# Approximate values from a learned model for real and hypothetical materials (not calculations)

MgMnSn (Fm-3m) | ML-r²SCAN | average linear thermal expansion coefficient at 300 K 17.6 10⁻⁶/K
Ba2RhP (R3m) | ML-r2SCAN+rVV10 | estimated Eg 0.00 eV
film of PdBi2 on AlN (10-10) | ML-r2SCAN with HSE06 band edges (remark: this method failed a lab check) | electron barrier height 2.95 eV
rhombohedral Ra16Ac7LaInBi7O48 (R-3, no. 148) | ML-r²SCAN | formation energy per atom -2.48 eV per atom
cubic intermetallic TiCrTc2 (Fm-3m, no. 225), neutral vacant Cr site, μ_Cr at the Cr-rich limit | ML-r²SCAN | formation energy 2.84 eV
Ag2SiS3 (001) [P2_1/c]/Cu2CdSnTe4 (001) [I-42m] | ML-r2SCAN+rVV10 with HSE06 band edges | VBO (Ag2SiS3 relative to Cu2CdSnTe4) -1.01 eV
interface between crystalline Ta3Zr and a-HfO2, with 2 O/nm² at the interface | ML-r²SCAN (remark: a learned potential made the glass; this method failed a lab check) | Φm,eff 3.74 eV
cubic ZrOS, Te at the S position, under the most favorable growth conditions for the defect | ML-r2SCAN with HSE06 band edges (remark: further charges may be stable) | defect formation enthalpy with the Fermi energy at midgap 1.49 eV
In0.6875Ga0.3125As/Al0.625Ga0.375As0.4375Sb0.5625 heterojunction, strained to InP (001) | ML-HSE06 with spin–orbit coupling (remark: this method failed a lab check) | VBO (In0.6875Ga0.3125As relative to Al0.625Ga0.375As0.4375Sb0.5625) -0.15 eV
rhombohedral gold scandium oxide AuScO2(01-12) slab (R-3m, no. 166) | ML-r²SCAN | IP 5.10 eV
monolayer ZrNCl contacted by Ga (010) | ML-r2SCAN+rVV10 | work of separation without relaxation 0.19 J/m²
perovskite TmGaO3(210) slab | ML-r²SCAN (remark: 4f levels left out) | IP 6.66 eV
tetragonal intermetallic Pd5Au2Bi (I4/mmm, no. 139) | ML-r²SCAN | plasma frequency 4.01 eV
hexagonal Zr2In9PdPt3Se9 (P6_3/mmc, no. 194) | ML-r²SCAN | plasma frequency 1.89 eV
a-Si-Mg-Al-O (cation ratio Si:Mg:Al = 55:35:10) | an ML model of a learned potential | density ρ 2.51 g/cc
orthorhombic mercury manganese telluride Hg3MnTe4 (Pmm2, no. 25) | ML-r2SCAN+rVV10 | shear modulus 12.1 GPa